ML estimates for materials that may not exist:

We ran ML-DFT-r2SCAN on Cs3KRb2Cd2H10 [I4/mcm] and found that its static εr is 8.3.